Surrogate-model predictions

Task: estimate the estimated HSE06 result for the Br_O-Hf_Si complex in α-quartz SiO2 (remark: shallow levels aren't counted).
Answer: ε(+1/-1) above the valence band maximum 5.52 eV

Q: What does ML-predicted HSE06 give for La on Hf's site next to a vacancy of Hf in HfZrO4 (space group Pc) (an ordered alloy) (remark: shallow levels aren't counted)?
A: The transition level above valence band (+1/0) is 0.79 eV.

Q: What does ML-estimated HSE06 give for Pt migration by the interstitial mechanism in Sc2O3 (space group Ia-3) (bixbyite, charge 0)?
A: The migration barrier is 1.57 eV.

Q: What does ML-estimated HSE06 give for a single In atom replacing Si in the first coordination shell of Pd at a site normally held by Si in diamond cubic Si?
A: The binding energy with pair and constituents neutral is 1.21 eV.

Q: What does surrogate HSE06 give for the Al-on-B substitution immediately neighbouring Y substituting for B in h-BN?
A: The pair binding energy at total charge -1 is 0.74 eV.

Q: What does surrogate HSE06 give for the 1NN complex of the Te-on-O substitution with the N-on-O substitution in β-Ga2O3 (space group C2/m)?
A: The binding energy (positive if they attract) (N_O(-1) + Te_O(0) → N_O–Te_O(-1)) is 0.18 eV.

Q: What does ML-estimated DFT-HSE06 give for vanadium replacing Si adjacent to Zn replacing C in 4H-silicon carbide?
A: The pairing energy (vanadium_{Si}^+ + Zn_{C}^0 -> (vanadium_{Si}-Zn_{C})^+, isolated defects minus complex) is 1.42 eV.

Task: estimate the estimated HSE06 result for Lu at a site normally held by Mg directly beside substitutional La on the Mg site in MgO (space group Fm-3m).
Answer: association energy for La_Mg(+1) + Lu_Mg(0) + e⁻ → La_Mg–Lu_Mg(0) 0.57 eV

Q: What does ML-HSE06 give for a Ti_Si substitution beside substitutional carbon on the oxygen sublattice in zircon, ZrSiO4?
A: The binding energy (positive if they attract) (C_O(+1) + Ti_Si(0) → C_O–Ti_Si(+1)) is 0.75 eV.

Q: What does ML-predicted HSE06 give for Bi on C's site next to Bi on C's site in cubic diamond (C) (remark: shallow levels aren't counted)?
A: The location of ε(-1/-2) above the valence band edge is 4.9 eV.

Task: estimate the ML-estimated HSE06 result for an extra Ni atom between lattice sites in the first coordination shell of the P_Ge substitutional defect in rutile GeO2.
Answer: binding energy (positive if they attract) (P_Ge(+1) + Ni_i(0) → P_Ge–Ni_i(+1)) 0.44 eV

Task: estimate the ML-predicted HSE06 result for interstitial Zn atoms in charge state 0 in Al2O3 (corundum).
Answer: migration energy 1.45 eV

Q: What does ML-estimated HSE06 give for F on O's site next to Sc on Cu's site in Cu2O (space group Pn-3m)?
A: The neutral complex dissociation energy is 1.6 eV.

Q: What does surrogate HSE06 give for a complex of Y replacing a Ga atom and a vacant Ga site in wurtzite GaN (remark: shallow levels aren't counted)?
A: The ε(+1/0) above the valence band maximum is 0.62 eV.

Task: estimate the ML-predicted HSE06 result for Cr on interstitial sites in charge state +1 in rutile SnO2.
Answer: activation energy for migration 0.44 eV

Q: What does surrogate r2SCAN give for interstitial Mn diffusion in CdTe (space group F-43m) (zinc-blende, charge +1)?
A: The energy barrier for diffusion (excluding formation) is 0.49 eV.

Task: estimate the ML-estimated HSE06 result for a complex of a Ba atom occupying a Hf site and substitutional La on the Hf sublattice in monoclinic HfO2 (space group P21/c) (remark: shallow levels aren't counted).
Answer: transition level above valence band (0/-1) 0.93 eV

Task: estimate the surrogate HSE06 result for the C_O-Ti_Ce complex in fluorite CeO2.
Answer: defect-pair binding energy for C_O(-2) + Ti_Ce(0) → C_O–Ti_Ce(-2) 1.06 eV

Task: estimate the estimated HSE06 result for a nearest-neighbor pair of Nb in place of one Zn atom and Ba in place of one Zn atom in InGaZnO4 (space group P2/m) (an ordered alloy).
Answer: pair binding energy (Ba_Zn(0) + Nb_Zn(+2) → Ba_Zn–Nb_Zn(+2)) 0.14 eV

Task: estimate the surrogate HSE06 result for the K_i defect and C at a site normally held by Si side by side in β-Si3N4 (remark: shallow levels aren't counted).
Answer: ε(+2/+1) referenced to the valence band edge 0 eV

Task: estimate the ML-predicted HSE06 result for migration of interstitial Br in ZnSe (space group F-43m) (zinc-blende, charge +1).
Answer: migration barrier 0.72 eV

Q: What does ML-predicted HSE06 give for one Y atom in place of a host Ga atom with F on the Sb sublattice as its nearest neighbour in zinc-blende GaSb (space group F-43m) (remark: shallow levels aren't counted)?
A: The transition level below conduction band (+2/+1) is 0.57 eV.

Q: What does ML-predicted HSE06 give for an interstitial Be atom with the B_Al substitutional defect as its nearest neighbour in wurtzite AlN (remark: shallow levels aren't counted)?
A: The transition level above valence band (+2/0) is 3.8 eV.

Task: estimate the estimated HSE06 result for the nearest-neighbour pair of one Cl atom in place of a host As atom and substitutional W on the In site in CuAu-I ordered InGaAs2 (space group P-4m2) (an ordered alloy) (remark: shallow levels aren't counted).
Answer: energy of the +2/+1 transition above the valence band top 0.27 eV